Estimates for ideal, clean interfaces

Q: What does ML-r2SCAN+rVV10 give for Ca(111) on La2O3(0001) (A-type sesquioxide structure) (remark: this method failed a lab check: a work of adhesion's change between two substrates)?
A: The work of separation is 1.14 J/m2.

Task: estimate the ML-r2SCAN+rVV10 result for Ir₂P(100) (Fm3̄m) on a CaSnO₃(0001) (R3̄) substrate (remark: this method failed a lab check: work of separation).
Answer: work of separation 1.2 J/m2

Task: estimate the ML-r2SCAN+rVV10 result for SrPd₅(0001) (P6/mmm) on a MgAl₂Se₄(0001) (R3̄m) substrate (remark: this method failed a lab check: work of separation).
Answer: work of separation 0.91 J/m2

Q: What does ML-r2SCAN+rVV10 give for La₂BiO₂(101) (I4/mmm) on a ZnSb(001) (Pbca) substrate (remark: this method failed a lab check: work of separation)?
A: The work of separation is 0.68 J/m2.

Q: What does ML-r2SCAN+rVV10 give for Fm-3m Pt(110) on R-3m RbNdS2(10-11) (remark: this method failed a lab check: work of separation)?
A: The work of separation is 1.38 J/m2.

Task: estimate the ML-r2SCAN+rVV10 result for Pm-3m TbZn(100) on Imma BaAg2(011).
Answer: work of separation 1.67 J/m2

Task: estimate the ML-r2SCAN+rVV10 result for Ni₃Se₂(101̄1) (R32) on a Ca₃SnO(100) (Pm3̄m) substrate (remark: this method failed a lab check: work of separation).
Answer: work of separation 1.14 J/m2

Task: estimate the ML-r2SCAN+rVV10 result for Zr₅Si₃(101̄0) (P6₃/mcm) on a NbIr(100) (P4/mmm) substrate.
Answer: work of separation 5.17 J/m2